Machine-learning estimates, not calculations

Calculations on diffusion of carbon-site nickel via carbon vacancies in 3C-silicon carbide (q=0) with ML-r2SCAN yield a migration barrier of 5.14 eV.